tetragonal Tl$_{3}$Cu$_{2}$AlMo$_{4}$O$_{16}$ (I$\bar{4}$2d, No. 122) by ML-r2SCAN+U -> modulus of rigidity 15 GPa
Mg$_{2}$Ge(110) on a RbHoO$_{2}$(10$\bar{1}$4) substrate by ML-r2SCAN+rVV10 with HSE06 band edges (remark: 4f levels left out) -> E$_{v}$(Mg$_{2}$Ge) - E$_{v}$(RbHoO$_{2}$) 3.6 eV
rhombohedral AuBi$_{2}$As (R$\bar{3}$m, No. 166) by ML-r2SCAN meta-GGA -> predicted E$_{g}$ 0.0 eV
tetragonal Ti$_{9}$Ge$_{5}$Si$_{2}$ (I$\bar{4}$2m, No. 121) by ML-r2SCAN, quasi-harmonic to first order -> r2SCAN-calculated average linear thermal expansivity at T = 300 K 9 ppm/K
rhombohedral La$_{3}$Co$_{4}$(11$\bar{2}$0) slab (R$\bar{3}$, No. 148) by ML-r2SCAN meta-GGA -> work function Φ 2.6 eV
tetragonal Y$_{2}$MoO$_{6}$ (I4$_{1}$/acd, No. 142), fluorine interstitial by an ML model of the study of a defect (r2SCAN, against HSE06's band edges) (remark: further charges may be stable) -> defect formation energy at mid-gap under the most favorable growth conditions 1.8 eV
tetragonal SrPb$_{2}$SnTe$_{4}$ (P4/mmm, No. 123) by ML-HSE06 hybrid DFT -> predicted E$_{g}$ 0.7 eV
rhombohedral KSrCl$_{3}$(0001) slab (R$\bar{3}$, No. 148) by ML-r2SCAN meta-GGA -> ionization energy 7.1 eV